Machine-learning estimates, not calculations

{"compound": "cubic Sc4C3(110)/rhombohedral ZnTiO3(10-14) interface", "method": "ML-estimated r2SCAN+rVV10", "work of separation per unit area [J m⁻²]": 3.04}
{"compound": "interface between Rh(111) and CrB-structured YSi(010)", "method": "ML-estimated r2SCAN+rVV10", "remark": "this method has passed no lab check, and failed one on pairs that react", "interface separation energy [J m⁻²]": 3.48}
{"compound": "I41/amd Mo2N(001) on Fd-3m ScNi2(100)", "method": "ML-estimated r2SCAN+rVV10", "work of separation per unit area [J m⁻²]": 3.32}
{"compound": "tetragonal Hf3Te2(001)/rhombohedral B6O(01-12) interface", "method": "ML-estimated r2SCAN+rVV10", "remark": "this method failed a lab check: work of separation", "work of separation per unit area [J m⁻²]": 0.93}